Learned estimates of DFT results (not simulated directly).

- P63/mmc AgCoO2(10-10) on Fm-3m Cs2ZrCl6(111): ML-r²SCAN+rVV10 (remark: this method failed a lab check) work of separation 0.3 J/m²
- cubic BaS(100)/tetragonal InGaSb2(100) [zincblende (110)] stack: ML-r²SCAN+rVV10 (remark: this method failed a lab check) work of separation 0.4 J/m²
- orthorhombic Mo2C(010)/rhombohedral CuAlO2(01-12) stack: ML-r²SCAN+rVV10 (remark: this method failed a lab check) work of separation 2.1 J/m²
- 4H SiC(0001)A/cubic TiN(100) stack, lattice match 2: ML-r²SCAN+rVV10 (remark: this method failed a lab check) work of separation 3.3 J/m²
- cubic HfW2(110)/rhombohedral RbSmS2(0001) stack: ML-r²SCAN+rVV10 (remark: this method failed a lab check) work of separation 0.3 J/m²
- orthorhombic K2S3(010)/cubic NaBr(100) stack: ML-r²SCAN+rVV10 (remark: this method failed a lab check) work of separation 0.4 J/m²
- cubic LaN(100)/tetragonal Cu2S(101) stack: ML-r²SCAN+rVV10 (remark: this method failed a lab check) work of separation 1.3 J/m²
- trigonal CaCd2As2(0001)/monoclinic HfTe3(001) stack: ML-r²SCAN+rVV10 (remark: this method failed a lab check) work of separation 0.5 J/m²
- orthorhombic Ag2GeO3(010)/cubic CaO(100) stack: ML-r²SCAN+rVV10 (remark: this method failed a lab check) work of separation 1.2 J/m²
- fcc Au(111)/orthorhombic W2C(101) stack: ML-r²SCAN+rVV10 (remark: this method failed a lab check) work of separation 3.4 J/m²
- anti-Ruddlesden-Popper Ca4P2O(001)/monoclinic BiSe2(10-1) stack, lattice match 2: ML-r²SCAN+rVV10 (remark: this method failed a lab check) work of separation 1.0 J/m²
- hexagonal WC(10-10)/B2 VTc(100) stack: ML-r²SCAN+rVV10 (remark: this method failed a lab check) work of separation 6.0 J/m²
- triclinic CaGe2O5(10-1)/trigonal HfS2(0001) stack: ML-r²SCAN+rVV10 (remark: this method failed a lab check) work of separation 0.4 J/m²
- cubic Ta3Al2C(100)/trigonal La2O2S(0001) stack: ML-r²SCAN+rVV10 (remark: this method failed a lab check) work of separation 1.9 J/m²
- Fm-3m La(111) on P63/mmc Tb(10-10): ML-r²SCAN+rVV10 (remark: this method failed a lab check) work of separation 1.9 J/m²
- zinc-blende AlSb(110)/orthorhombic P(010) stack: ML-r²SCAN+rVV10 (remark: this method failed a lab check) work of separation 0.3 J/m²